A fitted model's guesses for materials that may not exist (not first-principles results).

ML-r2SCAN+rVV10 run on C4H2CoN2O5S (space group P21) finished: hole mass = 15 m_e
ML-r2SCAN run on HgLuRhH₆ (space group F-43m, #216) finished: hole mass = 0.5 m_e